Predictions of a model fitted to DFT for real and hypothetical materials

| formula | space group | system | theory | remark | result |
|---|---|---|---|---|---|
| MnMoO(PO4) | C2/c | (11-1) surface | ML-r²SCAN | - | specific surface energy 0.83 J/m^2 |
| amorphous AlSiBOx (Al:Si:B = 43:40:17) | - | - | ML-r²SCAN+rVV10 | a learned potential made the glass | formation energy per atom -2.96 eV/atom |
| K0.5Na0.5TaO3/SrHf0.5Ti0.5O3 interface, pseudomorphic on GdScO3(001) | - | - | an ML model of a dielectric-dependent hybrid + spin-orbit coupling | this method failed a lab check | band offset VBM(K0.5Na0.5TaO3) − VBM(SrHf0.5Ti0.5O3) 0.03 eV |
| Cs2SnBr6 (cesium tin(IV) bromide) | Fm-3m | (110) surface, from the bulk band edges | ML-HSE06 | - | E_vac − E_VBM 7.49 eV |
| Ga2BiTe3 | C2/m | - | ML-r²SCAN+rVV10 | - | B0 20.4 GPa |
| Mg3Ti7SiN6 | I4_1md | - | ML-r²SCAN | - | estimated band gap Eg 0.00 eV |
| Eu8Al4Ga9Ir2 | Pmm2 | - | ML-r²SCAN | - | estimated band gap Eg 0.00 eV |
| In4Al2S9 | P21 | - | ML-r²SCAN+rVV10 | - | hole effective mass 3.4 m0 |
| NaLiCuO2 | Cm | - | ML-r²SCAN+U | - | B0 79 GPa |
| GeSbS | Pnna | - | ML-r²SCAN+rVV10 | - | hole effective mass 1.26 m0 |
| Sr6Mg2P6Se | Aea2 | - | ML-r²SCAN | - | ΔHf -1.34 eV/atom |
| BiPt2GaGe2 | R3m | (0001) surface | ML-r²SCAN | - | E_ads(O) from r2SCAN 0.94 eV |
| CdVO3 | Pnma | - | ML-r²SCAN+U, with HSE06's ε∞ | - | static dielectric constant 16.5 |
| AgCd3Te4 | I-42m | (001) surface | ML-r²SCAN+rVV10 | - | specific surface energy 0.38 J/m^2 |
| I4/mmm CaO2(001) on P42/mmc PtS(112) | - | - | ML-r²SCAN+rVV10 | this method failed a lab check | work of interfacial separation 0.77 J/m^2 |
| GaSb/GaAsSb (81.25% Sb) interface, pseudomorphic on GaAs(110) | - | - | ML-HSE06 + spin-orbit coupling | this method failed a lab check | band offset VBM(GaSb) − VBM(GaAs0.1875Sb0.8125) 0.17 eV |
| LaGa0.25Sc0.75O3/K0.5Ag0.5Ta0.25Nb0.75O3 on GdScO3(001) | - | - | an ML model of a dielectric-dependent hybrid + spin-orbit coupling | this method failed a lab check | band offset CBM(K0.5Ag0.5Ta0.25Nb0.75O3) − CBM(LaGa0.25Sc0.75O3) -3.35 eV |
| Sr5Ca2Sn3Te6S4 | Cmcm | - | ML-r²SCAN+rVV10 | - | shear modulus 24.8 GPa |
| NaAsSnN2 | P-42_1m | temperature: 300 | ML-r²SCAN+rVV10 | - | isotopically pure average lattice thermal conductivity at 300 K (r2SCAN, BTE) 4.2 W/(m·K) |
| Sr2CaSO6 | I4/m | fluorine-on-oxygen substitution (F_O), under the most favorable growth conditions for the defect | ML-r²SCAN with HSE06 band edges | further charges may be stable | ΔHf (EF = E_VBM + Eg/2) 1.19 eV |
| ZrSi2/AlGaN2(10-10) | - | - | ML-r²SCAN with HSE06 band edges | this method failed a lab check | Schottky barrier to the conduction band 1.49 eV |
| Mn3Li2SrRuNiAs4 | Pm | - | ML-HSE06 | - | estimated band gap Eg 0.00 eV |
| Zr4BTe4 | C2/m | (201) surface | an ML model of the study of adsorption in HSE06 (starting from r²SCAN's structures) | - | DFT-HSE06 adsorption energy of atomic hydrogen -0.27 eV |
| amorphous Y-Al-Si-O-N (cation ratio Y:Al:Si = 35:33:32, N/(N+O) = 0.19) | - | - | ML-r²SCAN | a learned potential made the glass | formation energy per atom -2.92 eV/atom |